monoclinic Sc4Pd2Zn5 [P2/m] by ML-r²SCAN -> lowest volume plasmon energy Ep 12.7 eV
triclinic Mg3Fe4Mo6O24 [P-1] by ML-r2SCAN+U shifted to the HSE06 gap -> optical constant n at 589 nm 2.23
trigonal Zr10Sb3Ir6Pt6 [P321] by ML-r²SCAN (remark: probably metallic, and in good metals electrons carry most of the heat) -> κph,min 0.710 W/(m K)
hexagonal PtCoGe [P-62m] by ML-r²SCAN -> D(EF) 0.333 per eV per atom
orthorhombic MnReAs2 [Pmn21] by ML-r²SCAN -> ωp,min 2.19 eV
C11H9ClN4S [Pc] by ML-r2SCAN+rVV10 shifted to the HSE06 gap -> direct absorption edge (α = 1 μm⁻¹) 3.56 eV
tetragonal PuIrAl4 [P4/nmm] by ML-r²SCAN -> T_vis of a 10 nm film 24.7 %
monoclinic NiB2GeO6 [C2/c] by ML-r2SCAN+U -> universal elastic anisotropy index 0.43